compound  theory  remark  ΔEf [eV per atom]
amorphous (HfO2)0.74(WO3)0.26  ML-r2SCAN+rVV10  a learned potential made the glass  -3.2
amorphous (SiO2)0.45(ZnO)0.39(SnO2)0.16  ML-r2SCAN+rVV10  a learned potential made the glass  -2.3
amorphous (SiO2)0.644(Nb2O5)0.13(ZnO)0.226  ML-r2SCAN+rVV10  a learned potential made the glass  -2.7
amorphous Mg5Ge18S77  ML-r2SCAN+rVV10  a learned potential made the glass  -0.2
amorphous B69Zr26Pd5 at 1.921 g/cm³  ML-r2SCAN+rVV10  a learned potential made the glass  -0.3
amorphous N62In38 oxide  ML-r2SCAN+rVV10  a learned potential made the glass  -1.4
amorphous Hf6Se48Te46  ML-r2SCAN+rVV10  a learned potential made the glass  0.0
amorphous Ti42B41Zr17  ML-DFT (r2SCAN)  a learned potential made the glass  -0.4
amorphous Sn17As19Te59S5  ML-r2SCAN+rVV10  a learned potential made the glass  0.0
amorphous Cu26Si22C52 (2.112 g/cc)  ML-r2SCAN+rVV10  a learned potential made the glass  0.4
amorphous Ge21Sb8Te62Se9  ML-r2SCAN+rVV10  a learned potential made the glass  0.0
amorphous Al65Si19Ca16 oxide  ML-r2SCAN+rVV10  a learned potential made the glass  -3.2
amorphous Ti39Zr22Ta19Si20  ML-DFT (r2SCAN)  a learned potential made the glass  -0.2
amorphous Zr67B33  ML-DFT (r2SCAN)  a learned potential made the glass  -0.2
amorphous Si36B36Al28 oxide  ML-r2SCAN+rVV10  a learned potential made the glass  -2.8
amorphous Si0.27La0.28B0.23Nb0.22O1.719N0.09  ML-r2SCAN+rVV10  a learned potential made the glass  -3.0
amorphous (Ta2O5)0.52(Nb2O5)0.48  ML-r2SCAN+rVV10  a learned potential made the glass  -2.9
amorphous (ZrO2)0.9(TiO2)0.1  ML-r2SCAN+rVV10  a learned potential made the glass  -3.6
amorphous TiO1.063N0.624  ML-r2SCAN+rVV10  a learned potential made the glass  -2.5
amorphous Co78Hf13Si5B4  ML-DFT (r2SCAN)  a learned potential made the glass  -0.1
amorphous Ca79Zr14Fe7  ML-DFT (r2SCAN)  a learned potential made the glass  0.2
amorphous Zn80Mg13Sb7 oxide  ML-r2SCAN+rVV10  a learned potential made the glass  -1.7
amorphous (Ta2O5)0.419(SrO)0.279(HfO2)0.25(Lu2O3)0.051  ML-r2SCAN+rVV10  a learned potential made the glass  -3.3
amorphous Au63Mo37 oxide  ML-r2SCAN+rVV10  a learned potential made the glass  -1.5